ML-r2SCAN+rVV10 predicts that neutral V_Cu in CuBe3Se5 (Pm, monoclinic) (at the Cu-rich extreme) has a formation energy of 1.05 eV. ML-r2SCAN gives neutral V_Mo in Mg2InCo3MoRu2 (P-1, triclinic) (at the Mo-rich extreme) a formation energy of 1.86 eV. ML-r2SCAN predicts that a neutral Se vacancy in Ag2ZnGeSe4 (I-4) (Se-rich) has a formation energy of 1.93 eV. ML-r2SCAN+rVV10 predicts that neutral V_Be in CaBe5P4 (P6_3mc, hexagonal) (at the Be-rich extreme) has a formation energy of 1.08 eV. ML-r2SCAN gives neutral V_Sn in ZnSn7Ge4 (R3m, rhombohedral) (at the Sn-rich extreme) a formation energy of 1.31 eV. ML-r2SCAN predicts that a neutral S vacancy in Sr10Sb2S7 (C2/m) (S-rich) has a formation energy of 5.24 eV. ML-r2SCAN predicts that neutral V_In in BInO3 (C2/m, monoclinic) (at the In-rich extreme) has a formation energy of 9.47 eV. ML-r2SCAN+rVV10 gives a neutral Li vacancy in CsLiZnGeP4 (I-4) (Li-rich) a formation energy of 2.43 eV. ML-r2SCAN predicts that neutral V_Mg in zinc-blende MgS (at the Mg-rich extreme) has a formation energy of 6.71 eV. ML-r2SCAN predicts that neutral V_Ni in Li3Ni (P6_3/mmc, hexagonal) (at the Ni-rich extreme) has a formation energy of 0.27 eV. ML-r2SCAN gives neutral V_Sc in Sc4Ti2GaS5 (C2/m, monoclinic) (at the Sc-rich extreme) a formation energy of 2.13 eV. ML-r2SCAN predicts that neutral V_Bi in Sr2YBiO6 (R-3, rhombohedral) (at the Bi-rich extreme) has a formation energy of 9.37 eV. ML-r2SCAN predicts that a neutral Mo vacancy in B2Mo3O12 (Pbcn) (Mo-rich) has a formation energy of 11.85 eV. ML-r2SCAN+rVV10 gives neutral V_S in Ho3PuSe2S3 (P-3m1, trigonal) (at the S-rich extreme) a formation energy of 5.03 eV. ML-r2SCAN gives a neutral Ti vacancy in Ba12Ti3Zn3P4Pd7 (Pm) (Ti-rich) a formation energy of 1.39 eV. ML-r2SCAN+rVV10 gives neutral V_Ca in Ca2AgSbS4 (Fmm2, orthorhombic) (at the Ca-rich extreme) a formation energy of 5.97 eV. ML-r2SCAN+rVV10 predicts that neutral V_Br in ordered Cs0.4375Rb0.0625Na0.5Br (Immm, orthorhombic) (at the Br-rich extreme) has a formation energy of 4.12 eV. ML-r2SCAN gives a neutral La vacancy in La4Cu6MnS10 (P-1) (La-rich) a formation energy of 7.29 eV. ML-r2SCAN predicts that neutral V_As in Ca8As2S5 (I4/mmm, tetragonal) (at the As-rich extreme) has a formation energy of 3.75 eV. ML-r2SCAN predicts that a neutral Sc vacancy in Sr2Sc2Se5 (P-1) (Sc-rich) has a formation energy of 6.95 eV. ML-r2SCAN gives neutral V_Co in Co2IrSb (I-4m2, tetragonal) (at the Co-rich extreme) a formation energy of -0.03 eV. ML-r2SCAN gives neutral V_F in NaAgTcF6 (P-31c, trigonal) (at the F-rich extreme) a formation energy of 4.56 eV. ML-r2SCAN predicts that a neutral Al vacancy in Rh2Pt2AlGe3 (Pm) (Al-rich) has a formation energy of 2.65 eV. ML-r2SCAN+U gives neutral V_O in LaNiInRuO6 (P2_1/c, monoclinic) (at the O-rich extreme) a formation energy of 3.86 eV. ML-HSE06 predicts that neutral V_O in Zn4Ga2O7 (P6_3/mmc, hexagonal) (at the O-rich extreme) has a formation energy of 3.74 eV. ML-r2SCAN gives neutral V_H in C18H12 (P2_1/c, monoclinic) (at the H-rich extreme) a formation energy of 1.92 eV. ML-r2SCAN+rVV10 predicts that neutral V_S in GeNiS3 (P2_1/c, monoclinic) (at the S-rich extreme) has a formation energy of 1.55 eV. ML-r2SCAN predicts that neutral V_Pd in Pd8Co2Ga (C2/m, monoclinic) (at the Pd-rich extreme) has a formation energy of 1.10 eV. ML-r2SCAN gives a neutral Mn vacancy in Mn5Ge3 (I4/mcm) (Mn-rich) a formation energy of 0.67 eV. ML-r2SCAN gives neutral V_Ni in MgNi6RuAu5 (Pmc2_1, orthorhombic) (at the Ni-rich extreme) a formation energy of 0.53 eV. ML-r2SCAN+rVV10 predicts that neutral V_Be in Be4PoTe3 (I-42m, tetragonal) (at the Be-rich extreme) has a formation energy of 1.70 eV. ML-r2SCAN+rVV10 gives neutral V_Nb in KNbSe3 (P2_1/c, monoclinic) (at the Nb-rich extreme) a formation energy of 4.29 eV.